| Compound | Space group | System | Method | Remark | Result |
|---|---|---|---|---|---|
| Sr2HfZn2 | Immm | - | ML-r2SCAN | - | estimated band-gap energy 0.0 eV |
| CuZn(110)/single-layer hafnium disulfide contact | - | - | ML-r2SCAN+rVV10 with HSE06 band edges | this method failed a lab check | n-type Schottky barrier 0.3 eV |
| a-HfO₂ covered by aluminum antimonide, interfacial oxygen 4.5 nm⁻² | - | - | ML-r2SCAN | a learned potential made the glass; this method failed a lab check | EWF 3.8 eV |
| a-Y₀.₉La₀.₁O₁.₅/4H-SiC interface | - | - | ML-r2SCAN with hybrid band edges | a learned potential made the glass; this method failed a lab check | electron tunneling barrier -0.1 eV |
| Cr3Au on amorphous ZrO2 with 4.5 O/nm² between them | - | - | ML-r2SCAN | a learned potential made the glass | ideal work of separation with unrelaxed surfaces 2.7 J m-2 |
| Sn₄Bi₂Sb | R3̄m, no. 166 | - | ML-r2SCAN+rVV10 | - | bulk modulus 49 GPa |
| HgCd₂S₃ | Fdd2, no. 43 | Hg and Cd on each other's sites, charge: 0 | ML-r2SCAN | - | formation energy of a close antisite pair 0.0 eV |
| tin disulfide (0001) on antimony selenide (100) | - | - | ML-r2SCAN+rVV10 with HSE06 band edges | - | valence band offset ΔE_v (positive if lower in Sb₂Se₃) -1.7 eV |
| Cr₄O₄Se₃ | P3, no. 143 | - | ML-G0W0 with spin-orbit coupling | - | estimated band-gap energy 0.6 eV |
| SiGe₂N₄ | P6₃mc, no. 186 | - | ML-r2SCAN, quasi-harmonic to first order | - | average linear CTE at 300 K (r2SCAN) 2 10⁻⁶/K |
| La₂Ta₂O₇Cl₂ | C2/m, no. 12 | (111̄) slab | ML-r2SCAN | - | ionisation energy 7.1 eV |
| KNpGeO₅ | C2/c, no. 15 | - | ML-r2SCAN | - | effective mass (holes) 8 mₑ |
| K₄Fe₂TeSe₄ | P2₁/m, no. 11 | - | ML-r2SCAN | without LO-TO splitting | ω_max(Γ) 298 cm⁻¹ |
| R3m NiS(11-20) on Cmcm BaZnOS(010) | - | - | ML-r2SCAN+rVV10 with HSE06 band edges | this method failed a lab check | n-type Schottky barrier 1.7 eV |
| V₁₂PtTa₃ | Pmmm, no. 47 | (001) slab | an ML model of the study of adsorption in HSE06+D4 (starting from r2SCAN's structures) | - | E_ads of NH₃ (HSE06+D4) -1.5 eV |
| Nb (columbium) | Pm3̄n, no. 223 | dilute Mo solute | ML-r2SCAN | - | solution energy referenced to the solute's elemental chemical potential -0.1 eV |
| C₁₁H₉N₃ | P1̄, no. 2 | C and H on each other's sites, charge: 0 | ML-r2SCAN | - | formation energy of a close antisite pair 0.7 eV |
| sodium in ruthenium at 600 K | - | - | ML-r2SCAN | - | grain-boundary segregation free energy ΔG_seg -0.9 eV |
| a-GaGe (atomic ratio Ga:Ge = 82:18) | - | - | ML-r2SCAN with HSE06's shift | a learned potential made the glass; this method failed a lab check | estimated Tauc gap energy E_T 0.9 eV |
| KW₂O₄F₅ | P1, no. 1 | - | ML-r2SCAN+rVV10 | - | elastic shear modulus 17 GPa |
| CdHg₂Ge₃Te₃Au₃ | Cmm2, no. 35 | - | ML-r2SCAN | - | bulk modulus 55 GPa |
| Ga5TiO4 | P21/c | - | ML-HSE06 | - | estimated band-gap energy 0.0 eV |
| Si0.125Ge0.875/Si0.625Ge0.375 on Si0.5Ge0.5(110) | - | - | ML-HSE06 with spin–orbit coupling | this method failed a lab check | valence band offset ΔE_v (positive if lower in Si₀.₆₂₅Ge₀.₃₇₅) 0.5 eV |
| P63/mmc RhTe(10-10) on Pnnm FeSe2(101) | - | - | ML-r2SCAN+rVV10 | this method failed a lab check | separation work 0.7 J m-2 |
| bismuth(0001)/single-layer molybdenum ditelluride contact | - | - | ML-r2SCAN+rVV10 with HSE06 band edges | this method failed a lab check | n-type Schottky barrier 0.3 eV |
| ZrVSi on In2AsP(001) | - | - | ML-r2SCAN | - | interface energy -0.3 J m-2 |
| Cu₂Si₂O₃ | I4₁/amd, no. 141 | - | ML-r2SCAN+U | - | elastic shear modulus 25 GPa |
| Ca2ZnRh3Pb3O12 | I4mm | - | ML-r2SCAN | - | formation energy -1.5 eV per atom |
| melt-quenched amorphous Mg₁₇.₇Si₁₁.₉Ta₆.₉Ga₁.₉O₆₁.₆ | - | - | an ML model of a learned potential | - | density ρ 4.0 g cm⁻³ |
| palladium diarsenide on a SiGe(110) substrate | - | - | ML-r2SCAN | - | interface energy 0.8 J m-2 |
| SrSc₂O₄ (strontium scandate) | Pmc2₁, no. 26 | at 300 K | ML-r2SCAN | - | k_L (no isotope scattering) 6 W/m-K |
| C₁₁H₈O₃ | P1̄, no. 2 | - | ML-r2SCAN+U and HSE06 | - | static dielectric constant ε_0 4.1 |